Within ML-r2SCAN with HSE06 band edges, ZrRu/4H-SiC(0001) (remark: this method failed a lab check) is found to have an n-type barrier height of 1.4 eV. Within ML-r2SCAN+rVV10, cubic ErSb(100) with a cubic NaCl(100) overlayer (remark: this method failed a lab check) is found to have a work of interfacial separation of 0.5 J/m^2. cubic ZrTaSn2 [Pm-3m] was studied in ML-r2SCAN meta-GGA, where its ΔHf equals -0.1 eV per atom. A tin-on-beryllium substitution in orthorhombic BeIn2C2 [Cmce] was studied in ML-r2SCAN with HSE06 band edges (remark: further charges may be stable), where its charge-state transition level (0/+1) referenced to the VBM equals 1.0 eV. Ni2In/BeTe(110) was studied in ML-r2SCAN with HSE06 band edges (remark: this method failed a lab check), where its n-type barrier height equals 1.7 eV. Within ML-r2SCAN+rVV10 with HSE06 band edges, 1L PdSe2 in contact with Au(111) (remark: this method failed a lab check) is found to have an n-type barrier height of 0.9 eV. Fm-3m CaSe(100) on P2/c MgWO4(110) was studied in ML-r2SCAN+rVV10 (remark: this method failed a lab check), where its work of interfacial separation equals 0.5 J/m^2. Within ML-HSE06 + spin-orbit coupling, the Ga0.5625Al0.4375Sb–AlSb0.9375As0.0625 heterointerface on InAs0.6875P0.3125(110) (remark: this method failed a lab check) is found to have a barrier height for electrons going from Al0.4375Ga0.5625Sb to AlAs0.0625Sb0.9375 of 0.0 eV. the (100) tetragonal CeBe2P2 surface [P4/nmm] was studied in ML-RPBE, where its Ead of H using RPBE equals -0.4 eV. Within ML-r2SCAN with HSE06's shift, glassy 56.8TiO2-33.9SiO2-9.3Nb2O5 (mol%) (remark: a learned potential made the glass; this method failed a lab check) is found to have an estimated optical gap E_opt from Tauc extrapolation of 4.3 eV. Within ML-r2SCAN with HSE06 band edges, VSn2 on CdTe(001) (remark: this method failed a lab check) is found to have an n-type barrier height of 0.4 eV. La3O2 [P4/mbm] was studied in ML-r2SCAN meta-GGA, where its plasma frequency equals 3.4 eV. Within ML-HSE06 hybrid DFT, Mg3WN4 [Cm] is found to have a ΔHf of -0.9 eV per atom. V3Pd/Ga2AsSb(110) was studied in ML-r2SCAN meta-GGA, where its interface energy E_int equals 0.6 J/m^2. Within ML-r2SCAN meta-GGA, orthorhombic Na6Mg3Zn3Bi4Sb2 [Pnma] (temperature: 300) is found to have a direction-averaged phonon thermal conductivity of the isotopically pure crystal at 300 K from the Boltzmann transport equation with r2SCAN of 0.7 W/m-K. the (100) monoclinic Cr5SnS8 surface [Cm] was studied in ML-r2SCAN meta-GGA, where its surface formation energy equals 0.5 J/m^2. amorphous Sb69Ta31 oxide was studied in ML-HSE06 hybrid DFT (remark: a learned potential made the glass), where its estimated electronic gap counting tail states equals 3.8 eV. an amorphous SiO2/HfO2 gate stack with 75% Ho–25% Ce oxide dipole layer was studied in ML-r2SCAN meta-GGA (remark: a learned potential made the glass; this method failed a lab check; the HfO2 is largely crystalline), where its ΔVT equals -0.41 V. glassy 68.3MgO-10.2Al2O3-9.6B2O3-12SiO2 (mol%) was studied in ML-r2SCAN+rVV10 (remark: a learned potential made the glass), where its Young's modulus E equals 110 GPa. Within an ML model of a dielectric-dependent hybrid + spin-orbit coupling, the CaHfO3–Na0.5K0.5TaO3 heterointerface on Ba0.5Pb0.5TiO3(001) (remark: this method failed a lab check) is found to have a barrier height for holes going from CaHfO3 to K0.5Na0.5TaO3 of -0.2 eV. Within ML-r2SCAN+rVV10 with HSE06 band edges, P-62m SrAs(10-10) on F-43m InP(110) is found to have a barrier height for holes going from SrAs to InP of 0.6 eV. Within ML-r2SCAN+rVV10, Ni(111) on Ti2N(111) (remark: this method failed a lab check) is found to have a work of separation (WoS) of 3.7 J/m^2. Within ML-r2SCAN+rVV10, glassy 33GeO2-32TiO2-30ZrO2-5BaO (mol%) (remark: a learned potential made the glass) is found to have a material density of 4.5 g/cm^3. monoclinic Al8Se6I11Br3 [Cm] was studied in ML-r2SCAN and r2SCAN+rVV10, where its static dielectric constant ε0 equals 5.7.